Machine-learning estimates, not calculations

Cr hopping via vacancies in SiC [F-43m] (3C, on Si's site, paired with a vacancy of Si, charge +2) was studied in ML-estimated HSE06, where its rate-limiting migration barrier equals 6.22 eV.

A complex of a Cu interstitial and interstitial N in wurtzite BeO [P63mc] was studied in ML-predicted HSE06 (remark: shallow levels aren't counted), where its E(+3/+2) − E_VBM equals 0.71 eV.

Within surrogate HSE06, a nearest-neighbor pair of Hf on the Al site and a Ca atom occupying an Al site in α-Al2O3 [R-3c] is found to have a binding energy for E_F pinned at the valence band's top of -0.18 eV.

La on Ge's site next to N on Ge's site in α-Ge was studied in ML-predicted HSE06, where its binding energy in the neutral charge state equals 2.09 eV.

The nearest-neighbour configuration of substitutional Sc on the Hf site and N occupying one O site in monoclinic HfO2 [P21/c] was studied in surrogate HSE06 (remark: shallow levels aren't counted), where its location of ε(+3/+2) above the valence band edge equals 1.5 eV.

Within ML-HSE06, oxygen in place of one nitrogen atom paired with substitutional phosphorus on the gallium sublattice in wurtzite GaN [P63mc] is found to have a binding energy (positive if they attract) (Fermi level at mid-gap) of -1.45 eV.

The interstitial Cr atom in charge state 0 in MgO [Fm-3m] (rock-salt) was studied in estimated r2SCAN, where its migration barrier equals 0.48 eV.

A complex of magnesium in place of one titanium atom and tellurium at an oxygen site in rutile TiO2 was studied in ML-predicted HSE06 (remark: shallow levels aren't counted), where its +4/+2 charge-state transition energy above the VBM equals 0.95 eV.

Within ML-HSE06, Lu substituting for Ce paired with an extra, interstitial C atom in fluorite CeO2 is found to have a stabilization energy of the pair in Lu_Ce(-1) + C_i(-2) → Lu_Ce–C_i(-3) of 0.21 eV.

Within ML-estimated HSE06, substitutional Re on the Ga sublattice beside In in place of one Ga atom in zinc-blende GaAs (remark: shallow levels aren't counted) is found to have a 0/-1 thermodynamic level (from VBM) of 1.28 eV.

Within surrogate HSE06, a nearest-neighbor pair of substitutional tellurium on the oxygen sublattice and strontium on the zirconium site in monoclinic ZrO2 (remark: shallow levels aren't counted) is found to have a thermodynamic 0/-2 level above the valence band of 2.41 eV.

Within surrogate HSE06, the Ti_W substitutional defect and the V_S defect on neighbouring sites in 2H-WS2 [P63/mmc] is found to have a binding energy (positive if they attract) (Ti_W(-2) + v_S(0) → Ti_W–v_S(-2)) of 0.22 eV.

Within ML-predicted HSE06, substitutional Te on the O site paired with P occupying one Ge site at nearest-neighbour distance in quartz-type GeO2 is found to have a Fermi-level-dependent binding energy at the host's own trapped hole's level of -1.14 eV.

Within ML-predicted HSE06, a complex of a cobalt atom at an interstitial site and a Si_i interstitial in silicon is found to have a binding energy (positive if they attract) (Co_i(+1) + Si_i(0) → Co_i–Si_i(+1)) of 1.04 eV.

Within ML-estimated HSE06, Lu on the Zn site beside Ga on the Zn site in B4 ZnO is found to have a binding energy (positive if they attract) (Ga_Zn(+1) + Lu_Zn(+1) → Ga_Zn–Lu_Zn(+2)) of -0.44 eV.

Within surrogate HSE06, the first-neighbour pair formed by W at a site normally held by In and the Mg_In substitutional defect in zinc-blende InP is found to have an energy gain upon Mg_In(-1) + W_In(+2) → Mg_In–W_In(+1) of 0.56 eV.